| compound | symmetry | method | remark | amorphous limit of the lattice thermal conductivity [W/(m·K)] |
|---|---|---|---|---|
| Ni₅Nb₃LaCaP₂ | P-3m1 | ML-DFT-r2SCAN | probably metallic, and in good metals electrons carry most of the heat | 0.9 |
| Ga₂MgAs₂ | P2₁3 | ML-DFT-r2SCAN | - | 0.71 |
| AuFe₃C | Pm-3m | ML-DFT-r2SCAN | probably metallic, and in good metals electrons carry most of the heat | 1.2 |
| C8H2I3NO4Ge | P31 | ML-r2SCAN+rVV10 | - | 0.51 |
| Ni₂NaGe | P6₃/mmc | ML-DFT-r2SCAN | probably metallic, and in good metals electrons carry most of the heat | 0.81 |
| FeBa₃B₇ | Cmcm | ML-DFT-r2SCAN | probably metallic, and in good metals electrons carry most of the heat | 1.0 |
| Sc8Zn2NiPd3Pt2 | P1 | ML-DFT-r2SCAN | probably metallic, and in good metals electrons carry most of the heat | 0.77 |
| Bi₂Ca₂O₇ | Imma | ML-r2SCAN+U | - | 1.2 |
| LaNaO₂ | C2/c | ML-r2SCAN+rVV10 | - | 1.0 |
| Mn₉Zr₂Mg | I4/mmm | ML-DFT-r2SCAN | probably metallic, and in good metals electrons carry most of the heat | 1.0 |
| CoBa₂N | P4/mmm | ML-r2SCAN+rVV10 | probably metallic, and in good metals electrons carry most of the heat | 0.43 |
| Fe₃NiO₈ | R-3m | ML-r2SCAN+U+rVV10 | - | 1.4 |
| MoBeN₂ | P6₃/mmc | ML-DFT-r2SCAN | - | 2.7 |
| NaK₂TeSe₂Cl | Amm2 | ML-r2SCAN+rVV10 | - | 0.38 |
| LaNb | P4/nmm | ML-DFT-r2SCAN | probably metallic, and in good metals electrons carry most of the heat | 0.39 |
| Hf₇As₄ | C2/m | ML-DFT-r2SCAN | probably metallic, and in good metals electrons carry most of the heat | 0.71 |